# Predictions of a model fitted to DFT for real and hypothetical materials

Calculations on amorphous Bi54Zn46 oxide with ML-r2SCAN+rVV10 (remark: a learned potential made the glass) yield a density (d) of 7.56 g/cm3. With ML-r2SCAN+rVV10, we obtain for amorphous Si₀.₅₉Nb₀.₄₁O₀.₉₉N₀.₈₁ (remark: a learned potential made the glass) a density (d) of 3.82 g/cm3. With ML-r2SCAN+rVV10, we obtain for amorphous S68Ge21Zn11 oxide (remark: a learned potential made the glass) a density (d) of 3.22 g/cm3. With ML-r2SCAN+rVV10, we obtain for amorphous (SiO₂)₀.₈(MgO)₀.₂ (remark: a learned potential made the glass) a density (d) of 2.38 g/cm3. Calculations on amorphous Si₅₉S₄₁ (at.%) with ML-r2SCAN+rVV10 (remark: a learned potential made the glass) yield a density (d) of 2.24 g/cm3. Calculations on amorphous Al62Sn19Si19 oxide with ML-r2SCAN+rVV10 (remark: a learned potential made the glass) yield a density (d) of 3.83 g/cm3. Calculations on amorphous La₃₅Ca₃₀W₉Te₂₆ (at.%) with ML-r2SCAN meta-GGA (remark: a learned potential made the glass) yield a density (d) of 5.09 g/cm3. With ML-r2SCAN+rVV10, we obtain for amorphous In₃₉Zn₉Sb₉Te₄₃ (at.%) (remark: a learned potential made the glass) a density (d) of 5.95 g/cm3. Calculations on amorphous (SrO)₀.₇₈(Y₂O₃)₀.₁₃(GeO₂)₀.₀₉ with ML-r2SCAN+rVV10 (remark: a learned potential made the glass) yield a density (d) of 4.60 g/cm3. With ML-r2SCAN+rVV10, we obtain for amorphous Ge5Si60Zr35 (remark: a learned potential made the glass) a density (d) of 5.21 g/cm3. Calculations on amorphous P₈Se₈S₈₄ (at.%) with ML-r2SCAN+rVV10 (remark: a learned potential made the glass) yield a density (d) of 2.17 g/cm3. Calculations on amorphous (Al₂O₃)₀.₂₉₂(SiO₂)₀.₄₆₂(P₂O₅)₀.₁₅₄(Y₂O₃)₀.₀₉₂ with ML-r2SCAN+rVV10 (remark: a learned potential made the glass) yield a density (d) of 2.89 g/cm3. Calculations on amorphous Ta₅Si₄₇Se₄₈ (at.%) with ML-r2SCAN+rVV10 (remark: a learned potential made the glass) yield a density (d) of 3.56 g/cm3. Calculations on amorphous In65Sn21Ti14 oxide with ML-r2SCAN+rVV10 (remark: a learned potential made the glass) yield a density (d) of 6.47 g/cm3. Calculations on amorphous Na₂₈Sn₆As₂₄C₄₂ (at.%) with ML-r2SCAN+rVV10 (remark: a learned potential made the glass) yield a density (d) of 3.81 g/cm3. With ML-r2SCAN meta-GGA, we obtain for amorphous Y49Zr21Ni17P13 (remark: a learned potential made the glass) a density (d) of 5.35 g/cm3.